ML-DFT (r2SCAN) predicts that monoclinic Cs<sub>3</sub>Hg<sub>2</sub>HF<sub>10</sub> (P2<sub>1</sub>, monoclinic) has a high-frequency dielectric constant of 2.63.
ML-DFT (r2SCAN) gives Ba3RuO5 (P4/ncc) an electronic contribution to the dielectric constant from r2SCAN of 5.06.
ML-hybrid DFT (HSE06) predicts that rhombohedral CsInS<sub>2</sub> (R-3m, rhombohedral) has a high-frequency dielectric constant of 5.13.
ML-hybrid DFT (HSE06) predicts that rhombohedral CoCrO<sub>4</sub> (R-3, rhombohedral) has a high-frequency dielectric constant of 4.49.
ML-DFT (r2SCAN) gives tetragonal Li<sub>18</sub>ZrFe<sub>3</sub>B<sub>12</sub>H<sub>36</sub> (I-42m, tetragonal) a high-frequency dielectric constant of 4.02.
ML-DFT (r2SCAN) predicts that cubic MgMn<sub>3</sub>O<sub>4</sub> (P-43m, cubic) has an electronic contribution to the dielectric constant from r2SCAN of 4.03.
ML-r2SCAN+U and HSE06 predicts that triclinic NiPdMn<sub>2</sub>O<sub>6</sub> (P-1, triclinic) has a high-frequency dielectric constant of 6.81.
ML-hybrid DFT (HSE06) gives orthorhombic AgYSnS<sub>4</sub> (Imma, orthorhombic) a high-frequency dielectric constant of 6.54.
ML-hybrid DFT (HSE06) predicts that monoclinic Yb<sub>2</sub>Lu<sub>14</sub>Sc<sub>7</sub>Ga<sub>7</sub>S<sub>43</sub>O<sub>2</sub> (C2/c, monoclinic) has a high-frequency dielectric constant of 5.80.
ML-DFT (r2SCAN) gives K9LaBi2Se6S3 (P-1) an electronic contribution to the dielectric constant from r2SCAN of 4.32.
ML-DFT (r2SCAN) predicts that monoclinic AgCuCsZnBr<sub>6</sub> (C2, monoclinic) has an electronic contribution to the dielectric constant from r2SCAN of 4.35.
ML-DFT (r2SCAN) gives monoclinic Sb<sub>2</sub>O<sub>3</sub> (P2<sub>1</sub>, monoclinic) an electronic contribution to the dielectric constant from r2SCAN of 4.52.
ML-hybrid DFT (HSE06) gives Ba₄InBiC₄O₁₀F₄ (No. 1) a high-frequency dielectric constant of 3.07.
ML-DFT (r2SCAN) gives trigonal MgCdO<sub>2</sub> (P3m1, trigonal) an electronic contribution to the dielectric constant from r2SCAN of 4.00.
ML-HSE06, on the structure from r2SCAN gives monoclinic Li<sub>8</sub>TiP<sub>4</sub> (P2<sub>1</sub>/c, monoclinic) an optical dielectric constant ε<sub>∞</sub> calculated with HSE06 of 6.64.
ML-r2SCAN and r2SCAN+rVV10 gives orthorhombic SnSeO<sub>4</sub> (Pnma, orthorhombic) a high-frequency dielectric constant of 3.66.